* Yb3Ge5 (space group Cmcm): ML-r²SCAN real part of the dielectric function at 633 nm 5.3
* PbLa3I3 (space group Pmma, No. 51): ML-r2SCAN+rVV10 ρλ figure of merit along the worst transport axis 183 ×10⁻¹⁶ Ω m²
* Ba2FeAs2O6 (space group C2/m, No. 12): ML-r2SCAN+U Debye temperature ΘD based on the mean phonon frequency ⟨ω⟩ 539 K
* Ir3Co4Al (space group I4/mmm, No. 139): ML-r²SCAN ρ0 × λ 11.2 ×10⁻¹⁶ Ω m²